# Learned estimates of DFT results for possibly hypothetical materials (not simulated directly)

[ML-HSE06 hybrid DFT] Sr2InAlSe5 (Cmc2_1): predicted band gap = 2.21 eV